Ti$_{2}$IrAs$_{2}$ (P6$_{3}$/mmc, no. 194) | ML-r2SCAN | shear wave velocity: 2.41 km s⁻¹